Output of a DFT surrogate for possibly hypothetical materials.

Compound  Functional  Remark  Formation energy per atom (ΔEf) [eV per atom]
non-crystalline silicon titanium oxide (Si₀.₈₆Ti₀.₁₄O₂)  ML-DFT (r2SCAN)  a learned potential made the glass  -2.9
amorphous As37Te63  ML-r2SCAN+D3  a learned potential made the glass  0.1
non-crystalline Si-Al-Hf-O-N (cation ratio Si:Al:Hf = 78:14:8, N/(N+O) = 0.07)  ML-DFT (r2SCAN)  a learned potential made the glass  -2.8
non-crystalline SiTaOx (Si:Ta = 60:40)  ML-DFT (r2SCAN)  a learned potential made the glass  -2.9
non-crystalline Si-Mg-Ti-O-N (cation ratio Si:Mg:Ti = 47:47:6, N/(N+O) = 0.09)  ML-DFT (r2SCAN)  a learned potential made the glass  -2.8
non-crystalline Ge–Si–Te–Se (19 at.% Ge, 31 at.% Si, 31 at.% Te and 19 at.% Se)  ML-r2SCAN+D3  a learned potential made the glass  0.0
non-crystalline Ge–Si–S (12 at.% Ge, 9 at.% Si and 79 at.% S)  ML-r2SCAN+D3  a learned potential made the glass  -0.2
non-crystalline Si–As–Sb–Te (6 at.% Si, 25 at.% As, 25 at.% Sb and 44 at.% Te)  ML-r2SCAN+D3  a learned potential made the glass  0.0
non-crystalline Si-Al-La-O-N (cation ratio Si:Al:La = 49:32:19, N/(N+O) = 0.4)  ML-DFT (r2SCAN)  a learned potential made the glass  -2.4
amorphous Ge18Sb17Se65  ML-r2SCAN+D3  a learned potential made the glass  -0.2
amorphous Ga14Si11Se75  ML-r2SCAN+D3  a learned potential made the glass  -0.3
amorphous Al76Si24 oxide  ML-DFT (r2SCAN)  a learned potential made the glass  -3.1
non-crystalline GeAlTiOx (Ge:Al:Ti = 61:25:14)  ML-DFT (r2SCAN)  a learned potential made the glass  -2.5
non-crystalline SiLaAlTaOx (Si:La:Al:Ta = 63:20:11:6)  ML-DFT (r2SCAN)  a learned potential made the glass  -3.1
amorphous Si51Ta49 oxynitride with 19% N  ML-DFT (r2SCAN)  a learned potential made the glass  -2.5
non-crystalline YSiLaOx (Y:Si:La = 73:23:4)  ML-DFT (r2SCAN)  a learned potential made the glass  -3.5
non-crystalline AsSbSe (atomic ratio As:Sb:Se = 20:10:70)  ML-r2SCAN+D3  a learned potential made the glass  0.0
non-crystalline SiTaYOx (Si:Ta:Y = 62:28:10)  ML-DFT (r2SCAN)  a learned potential made the glass  -3.0
a-Ga–As (92 at.% Ga and 8 at.% As)  ML-r2SCAN+D3  a learned potential made the glass  -0.6
non-crystalline silicon aluminum oxide (Al/(Si+Al) = 0.19)  ML-DFT (r2SCAN)  a learned potential made the glass  -2.9
non-crystalline Ge–As–Se (21 at.% Ge, 9 at.% As and 70 at.% Se)  ML-r2SCAN+D3  a learned potential made the glass  -0.1
amorphous Si75Sr13Co12 oxynitride with 5% N  ML-DFT (r2SCAN)  a learned potential made the glass  -2.8
non-crystalline Ge–Si–Se (13 at.% Ge, 19 at.% Si and 68 at.% Se)  ML-r2SCAN+D3  a learned potential made the glass  -0.3
non-crystalline Si-Ti-O-N (cation ratio Si:Ti = 94:6, N/(N+O) = 0.16)  ML-DFT (r2SCAN)  a learned potential made the glass  -2.6